Machine-learning estimates, not calculations

| Formula | Symmetry | Case | Theory | Result |
|---|---|---|---|---|
| alpha-Al2O3 | R-3c | Si on Al's site next to W on Al's site | estimated DFT-HSE06 | E_bind (positive if bound) for Si_Al^{+} + W_Al^{2-} -> (Si_Al-W_Al)^{-} 1.57 eV |
| monoclinic ZrO2 | - | Cr_i–Nb_Zr pair | ML-predicted DFT-HSE06 | E_bind (positive if bound) for Nb_Zr^{+} + Cr_i^{+} -> (Nb_Zr-Cr_i)^{2+} -0.01 eV |
| zinc blende GaAs | F-43m | H_i–La_Ga pair | surrogate DFT-HSE06 | E_bind (positive if bound) for La_Ga^{0} + H_i^{-} -> (La_Ga-H_i)^{-} 0.29 eV |
| antiferrodistortive SrTiO3 | - | Mo_Ti–La_Sr pair | ML-DFT-HSE06 | E_bind (positive if bound) for Fermi level at the conduction band minimum -0.12 eV |
| wurtzite GaN | P6_3mc | Nb_Ga–Mg_Ga pair | surrogate DFT-HSE06 | E_bind (positive if bound) for Fermi level in the middle of the gap 1.06 eV |
| rutile GeO2 | P42/mnm | Lu on Ge's site next to Mg on Ge's site | ML-DFT-HSE06 | E_bind (positive if bound) for Lu_Ge^{0} + Mg_Ge^{0} -> (Lu_Ge-Mg_Ge)^{0} 1.38 eV |
| 4H-SiC | P6_3mc | O_i–Sc_Si pair | estimated DFT-HSE06 | E_bind (positive if bound) for Sc_Si^{-} + O_i^{0} -> (Sc_Si-O_i)^{-} 0.73 eV |
| wurtzite AlN | - | Co_i–Y_Al pair | estimated DFT-HSE06 | E_bind (positive if bound) for neutral pair from neutral constituents 0.47 eV |
| HfZrO4 | Pc | vacancy of Hf next to interstitial O, an ordered alloy | ML-estimated DFT-HSE06 | E_bind (positive if bound) for V_Hf^{-} + O_i^{0} -> (V_Hf-O_i)^{-} 1.93 eV |
| monoclinic HfO2 | - | N_i–As_O pair | estimated DFT-HSE06 | E_bind (positive if bound) for As_O^{5+} + N_i^{3+} -> (As_O-N_i)^{8+} -1.57 eV |
| c-BN | - | S_N–Lu_B pair | ML-DFT-HSE06 | E_bind (positive if bound) for Lu_B^{0} + S_N^{+} + 2 e⁻ -> (Lu_B-S_N)^{-} 0.12 eV |
| α-Ge | - | defect pair of a substitutional vanadium atom and a substitutional Sn atom | ML-estimated DFT-HSE06 | E_bind (positive if bound) for Sn_Ge^{0} + vanadium_Ge^{-} -> (Sn_Ge-vanadium_Ge)^{-} 0.06 eV |
| cubic diamond (C) | - | O_i–N_C pair | surrogate DFT-HSE06 | E_bind (positive if bound) for N_C^{-} + O_i^{0} -> (N_C-O_i)^{-} 4.77 eV |
| low quartz (SiO2) | - | Sn_Si–Ga_Si pair | ML-predicted DFT-HSE06 | E_bind (positive if bound) for Ga_Si^{0} + Sn_Si^{0} -> (Ga_Si-Sn_Si)^{0} 0.15 eV |
| bixbyite In2O3 | Ia-3 | defect pair of the vanadium interstitial and Mo incorporated on the In sublattice | ML-DFT-HSE06 | E_bind (positive if bound) for Fermi level at the host's own trapped hole's level -2.71 eV |
| cubic CaF2 | - | Be_i–V_F pair | estimated DFT-HSE06 | E_bind (positive if bound) for V_F^{0} + Be_i^{0} -> (V_F-Be_i)^{0} 0.75 eV |
| hexagonal La2O3 | P-3m1 | F_i–Zn_La pair | ML-estimated DFT-HSE06 | E_bind (positive if bound) for Fermi level at the conduction band minimum 0.08 eV |
| cubic GaSb | - | defect pair of the vanadium interstitial and the vanadium interstitial | estimated DFT-HSE06 | E_bind (positive if bound) for neutral pair from neutral constituents 0.83 eV |
| diamond cubic Si | Fd-3m | Ga on Si's site next to interstitial Cl | ML-estimated DFT-HSE06 | E_bind (positive if bound) for Ga_Si^{-} + Cl_i^{+} -> (Ga_Si-Cl_i)^{0} 0.76 eV |
| 2H-MoS2 | P63/mmc | Na on Mo's site next to Nb on Mo's site | surrogate DFT-HSE06 | E_bind (positive if bound) for Na_Mo^{2-} + Nb_Mo^{-} -> (Na_Mo-Nb_Mo)^{3-} -0.66 eV |
| beta-Ga2O3 | C2/m | Ge on Ga's site next to interstitial Be | ML-DFT-HSE06 | E_bind (positive if bound) for Ge_Ga^{+} + Be_i^{0} -> (Ge_Ga-Be_i)^{+} 0.24 eV |
| zircon-type HfSiO4 | - | Cl_i–F_O pair | ML-estimated DFT-HSE06 | E_bind (positive if bound) for F_O^{+} + Cl_i^{-} -> (F_O-Cl_i)^{0} 1.72 eV |
| rutile SnO2 | P4_2/mnm | Mo_Sn–C_O pair | estimated DFT-HSE06 | E_bind (positive if bound) for C_O^{-} + Mo_Sn^{+} -> (C_O-Mo_Sn)^{0} 1.71 eV |
| beta-Si3N4 | - | Ti_Si–Na_Si pair | estimated DFT-HSE06 | E_bind (positive if bound) for Na_Si^{0} + Ti_Si^{0} -> (Na_Si-Ti_Si)^{0} 0.52 eV |
| CuAu-type InGaAs2 | - | V_As–Lu_In pair, an ordered alloy | surrogate DFT-HSE06 | E_bind (positive if bound) for Lu_In^{0} + V_As^{+} -> (Lu_In-V_As)^{+} 0.18 eV |
| InGaZnO4 | P2/m | Si_In–Mg_Zn pair, an ordered alloy | ML-DFT-HSE06 | E_bind (positive if bound) for Mg_Zn^{0} + Si_In^{+} -> (Mg_Zn-Si_In)^{+} 0.08 eV |
| zircon-type ZrSiO4 | - | Cl_O–Cl_O pair | ML-DFT-HSE06 | E_bind (positive if bound) for neutral pair from neutral constituents 1.56 eV |
| zinc blende SiGe | - | H_i–Sc_Si pair, an ordered alloy | ML-predicted DFT-HSE06 | E_bind (positive if bound) for Fermi level at the valence band maximum 0.83 eV |
| rutile TiO2 | P4_2/mnm | N_i–F_O pair | ML-estimated DFT-HSE06 | E_bind (positive if bound) for Fermi level at the host's own trapped hole's level -0.04 eV |
| sinoite (Si2N2O) | - | Ni_i–V_Si pair | surrogate DFT-HSE06 | E_bind (positive if bound) for V_Si^{0} + Ni_i^{+} -> (V_Si-Ni_i)^{+} 2.58 eV |
| wurtzite BeO | - | Cu_i–P_O pair | estimated DFT-HSE06 | E_bind (positive if bound) for neutral pair from neutral constituents 6.05 eV |
| 2H-WS2 | P63/mmc | B on W's site next to Sc on W's site | ML-estimated DFT-HSE06 | E_bind (positive if bound) for neutral pair from neutral constituents 0.79 eV |